Estimated by a model fitted to DFT

Within ML-estimated hybrid DFT (HSE06), a P atom occupying an O lattice site adjacent to a La atom occupying a Hf lattice site in m-hafnium oxide (remark: shallow levels aren't counted) is found to have a transition level below conduction band (+6/+4) of 4.41 eV.